NaCl(100)/HfSiO4(110) heterojunction; ML-r2SCAN+rVV10 with HSE06 band edges; valence band discontinuity ΔE_v (positive if higher in the film): 1.0 eV
hexagonal CdSe(11-20)/SnO2(100) heterojunction; ML-r2SCAN+rVV10 with HSE06 band edges; valence band discontinuity ΔE_v (positive if higher in the film): 2.2 eV
P2/c ScTaO4(010) on F-43m ScNiSb(110); ML-r2SCAN+rVV10 with HSE06 band edges; valence band discontinuity ΔE_v (positive if higher in the film): -4.6 eV
BaAgP(0001)/YBO3(100) heterojunction; ML-r2SCAN+rVV10 with HSE06 band edges; valence band discontinuity ΔE_v (positive if higher in the film): 4.8 eV
Pnma GdAlO3(001) on P-1 In4Sn3O12(100), fit 2; ML-r2SCAN+rVV10 with HSE06 band edges (remark: 4f levels left out); valence band discontinuity ΔE_v (positive if higher in the film): 0.5 eV
Imma Zn2SnO4(010) [spinel (110)] on F-43m BeSe(110); ML-r2SCAN+rVV10 with HSE06 band edges; valence band discontinuity ΔE_v (positive if higher in the film): -1.8 eV
CaAl4O7(110)/CrSBr(001) heterojunction; ML-r2SCAN+rVV10 with HSE06 band edges; valence band discontinuity ΔE_v (positive if higher in the film): 0.1 eV
P-3m1 MgBr2(0001) on Fm-3m PbS(111); ML-r2SCAN+rVV10 with HSE06 band edges; valence band discontinuity ΔE_v (positive if higher in the film): -4.1 eV
F-43m AlSb(110) on P3221 SiO2(10-10), fit 3; ML-r2SCAN+rVV10 with HSE06 band edges; valence band discontinuity ΔE_v (positive if higher in the film): 4.0 eV
Ca3AsN(110)/TiO2(100) (P4_2/mnm) heterojunction; ML-r2SCAN+rVV10 with HSE06 band edges; valence band discontinuity ΔE_v (positive if higher in the film): 3.0 eV
CaPtO3(110)/CdCN2(01-12) heterojunction; ML-r2SCAN+rVV10 with HSE06 band edges; valence band discontinuity ΔE_v (positive if higher in the film): 0.1 eV
YN(100)/Cu2ZnSnS4(100) heterojunction; ML-r2SCAN+rVV10 with HSE06 band edges; valence band discontinuity ΔE_v (positive if higher in the film): 0.5 eV
CsPbCl3(110)/InN(11-20) heterojunction, fit 4; ML-r2SCAN+rVV10 with HSE06 band edges; valence band discontinuity ΔE_v (positive if higher in the film): 0.9 eV
Ge(100)/CaIn2P2(10-10) heterojunction; ML-r2SCAN+rVV10 with HSE06 band edges; valence band discontinuity ΔE_v (positive if higher in the film): -0.3 eV
NaCl(100)/InBO3(10-14) heterojunction; ML-r2SCAN+rVV10 with HSE06 band edges; valence band discontinuity ΔE_v (positive if higher in the film): -0.1 eV
NbFeSb(110)/BeS(110) heterojunction; ML-r2SCAN+rVV10 with HSE06 band edges; valence band discontinuity ΔE_v (positive if higher in the film): 1.9 eV
Rb2HgO2(001)/SrZn2As2(10-11) heterojunction; ML-r2SCAN+rVV10 with HSE06 band edges; valence band discontinuity ΔE_v (positive if higher in the film): -2.8 eV
RbHoSe2(10-14)/RbLuSe2(10-14) heterojunction; ML-r2SCAN+rVV10 with HSE06 band edges (remark: 4f levels left out); valence band discontinuity ΔE_v (positive if higher in the film): -0.1 eV
Bi2OS2(001)/hexagonal CuAlO2(10-10) heterojunction; ML-r2SCAN+rVV10 with HSE06 band edges; valence band discontinuity ΔE_v (positive if higher in the film): 0.4 eV
ZnSiO3(110)/Y2SiO5(11-1) heterojunction; ML-r2SCAN+rVV10 with HSE06 band edges; valence band discontinuity ΔE_v (positive if higher in the film): -0.5 eV
Na2HgO2(001)/cubic CdS(100) heterojunction; ML-r2SCAN+rVV10 with HSE06 band edges; valence band discontinuity ΔE_v (positive if higher in the film): 0.0 eV
YN(100)/monoclinic Al2O3(100) heterojunction; ML-r2SCAN+rVV10 with HSE06 band edges; valence band discontinuity ΔE_v (positive if higher in the film): 3.1 eV
KMgF3(100)/KZnF3(100) heterojunction; ML-r2SCAN+rVV10 with HSE06 band edges; valence band discontinuity ΔE_v (positive if higher in the film): -1.3 eV
P63/mmc InSe(0001) on P63mc ZnO(10-10); ML-r2SCAN+rVV10 with HSE06 band edges; valence band discontinuity ΔE_v (positive if higher in the film): 0.8 eV